Surrogate-model predictions

Within estimated HSE06, a substitutional Li impurity at the Hf site paired with a substitutional C impurity at the O site in ferroelectric orthorhombic hafnium dioxide (remark: shallow levels aren't counted) is found to have an E(5+/3+) - E<sub>VBM</sub> of 1.3 eV.

Cu at an interstitial site paired with substitutional Te in diamond cubic elemental silicon in Fd-3m, no. 227 was studied in ML-estimated HSE06, where its complex binding energy for Te<sub>Si</sub><sup>×</sup> + Cu<sub>i</sub><sup>×</sup> ⇌ (Te<sub>Si</sub>-Cu<sub>i</sub>)<sup>×</sup> (positive = bound) equals 0.61 eV.

Within ML-estimated HSE06, Ge on Hf's site next to Si on Zr's site in HfZrO4 in Pc (an ordered alloy) (remark: shallow levels aren't counted) is found to have an E(2+/+) - E<sub>VBM</sub> of 0.5 eV.

Fe migration by the interstitial mechanism in TiO2 in I41/amd (anatase, charge 0) was studied in surrogate r²SCAN, where its migration barrier equals 0.73 eV.

Within surrogate HSE06, Li at an interstitial site paired with a substitutional S impurity at the C site in 4H-carborundum is found to have a complex binding energy for neutral pair from neutral constituents (positive = bound) of 1.13 eV.

A substitutional P impurity at the Ga site paired with a substitutional C impurity at the Ga site in alpha-gallium(III) nitride was studied in ML-estimated HSE06, where its complex binding energy for C<sub>Ga</sub><sup>•</sup> + P<sub>Ga</sub><sup>••</sup> ⇌ (C<sub>Ga</sub>-P<sub>Ga</sub>)<sup>•••</sup> (positive = bound) equals 0.07 eV.

Within ML-HSE06, a substitutional Fe impurity at the Ga site paired with a substitutional C impurity at the O site in β-gallia is found to have a complex binding energy for C<sub>O</sub><sup>•••</sup> + Fe<sub>Ga</sub><sup>×</sup> ⇌ (C<sub>O</sub>-Fe<sub>Ga</sub>)<sup>•••</sup> (positive = bound) of 0.77 eV.

Cr at an interstitial site paired with a substitutional Nb impurity at the B site in h-boron nitride in P6<sub>3</sub>/mmc, no. 194 was studied in ML-predicted HSE06, where its complex binding energy for Nb<sub>B</sub><sup>×</sup> + Cr<sub>i</sub><sup>•</sup> ⇌ (Nb<sub>B</sub>-Cr<sub>i</sub>)<sup>•</sup> (positive = bound) equals 1.61 eV.

A substitutional Sn impurity at the Ga site paired with a substitutional Na impurity at the Zn site in InGaZnO<sub>4</sub> (indium gallium zinc oxide) in P2/m, no. 10 (chemically ordered alloy) was studied in surrogate HSE06 (remark: shallow levels aren't counted), where its donor ionization energy (+/0) equals 2.88 eV.

Within ML-estimated HSE06, an O-on-Zr antisite defect paired with a substitutional Hf impurity at the Zr site in baddeleyite (zirconium oxide) is found to have a complex binding energy for Hf<sub>Zr</sub><sup>×</sup> + O<sub>Zr</sub>′′′ ⇌ (Hf<sub>Zr</sub>-O<sub>Zr</sub>)′′′ (positive = bound) of 0.2 eV.

Within ML-estimated HSE06, a substitutional Sn impurity at the Si site paired with a substitutional Ga impurity at the Si site in alpha-quartz silicon dioxide is found to have a complex binding energy for neutral pair from neutral constituents (positive = bound) of 0.15 eV.

S<sub>i</sub> diffusion in zinc-blende indium(III) phosphide (2+ charge state) was studied in ML-estimated r²SCAN, where its migration barrier equals 1.21 eV.